These calculated values have been blurred a little, so none is exact.

Entry for In0.3125Al0.6875As/In0.5625Ga0.4375As0.8125P0.1875 on InP(001): approximate HSE06 with spin–orbit coupling valence-band edge of In0.3125Al0.6875As above that of In0.5625Ga0.4375As0.8125P0.1875 = about -0.43 eV.
Turning to the Ca-vacancy pair (Ca_{Ga}–Vac_{O}) in beta-Ga2O3 (#12), the approximate HSE06 Eb (neutral pair from neutral constituents, isolated defects minus complex) amounts to about 2.29 eV.
The approximate r²SCAN result for the Em (3D, upper bound) of S migration by the vacancy mechanism in HfO2 (P21/c, monoclinic, on O's site, paired with a vacancy of O, charge 0) is about 3.19 eV.
The approximate HSE06 functional places the Eb (neutral pair from neutral constituents, isolated defects minus complex) for the Si-vacancy pair (Si_{Ga}–Vac_{As}) in GaAs (remark: Si_Ga–v_As can rearrange into a lower defect; v_As can rearrange into a lower defect) at about 1.2 eV.
Checked the approximate r²SCAN activation energy for diffusion (Ea) for Vac_{Ir}-mediated Ru_{Ir} diffusion in Ir and got 4.44 eV.
With approximate r²SCAN, the (+/0) level relative to the valence band maximum for the Ge-Hf pair (Ge_{Zr}–Hf_{Zr}) in monoclinic ZrO2 is 0.01 eV.
Note on Vac_{Al}-mediated In_{Al} diffusion in Al: formation energy of a vacancy with approximate r²SCAN is about 0.85 eV.
Entry for the AlP/AlGaP (Al content 62.5%) heterojunction, pseudomorphic on AlP(001): approximate HSE06 with spin–orbit coupling conduction-band edge of Al0.625Ga0.375P above that of AlP = 0.28 eV.
With approximate HSE06, the (+/-) level relative to the valence band maximum for the F-Ga pair (F_{O}–Ga_{Al}) in theta-Al2O3 is about 4.8 eV.
Q: What is the approximate HSE06 E(impurity at interface) − E(impurity in bulk Si) for N in place of Ge or Si at the interface of Si on Si0.75Ge0.25(001) (1.66×10¹⁴ per cm²) (remark: another sort of site lies lower; the alloy is an ordered stand-in; a nearly equal site gives another shift)? A: about -0.1 eV.
With approximate HSE06 with spin–orbit coupling, the conduction-band edge of InAs above that of In0.1875Al0.8125Sb for the InAlSb (In content 18.75%)/InAs heterojunction, pseudomorphic on In0.1875Al0.8125Sb(001) is -1.48 eV.
Density functional theory with approximate PBE0 puts the (2+/+) level relative to the valence band maximum for the Al-N pair (Al_{Ge}–N_{O}) in quartz-type GeO2 (remark: Al_Ge–N_O(+2) has rearranged away from the named sites; the host may rearrange around Al_Ge–N_O(+2)) at 1.50 eV.
Approximate dielectric-dependent hybrid with spin–orbit coupling predicts the conduction-band edge of KTa0.5Sb0.5O3 above that of KTa0.25Nb0.75O3 for the KTa0.25Nb0.75O3/KTa0.5Sb0.5O3 heterojunction, pseudomorphic on KTa0.5Sb0.5O3(001) (remark: this method failed a lab check: barrier for electrons) to be 1.40 eV.
Next is monolayer InSe/PtTe, where approximate r2SCAN+rVV10 puts the work of adhesion W_adh for rigid separation at about 0.3 J/m2.
For the highest solute-jump saddle-point energy Esp of Vac_{Rh}-mediated Ti_{Rh} diffusion in Rh, approximate r²SCAN yields 1.22 eV.
Note on Si substituting for Al, Ga or In at the In0.5Al0.5P/In0.5Ga0.5P(001) interface (2D concentration of 1.55×10¹⁴ atoms per cm²): interfacial segregation energy relative to bulk In0.5Ga0.5P with approximate HSE06 is 0.05 eV.
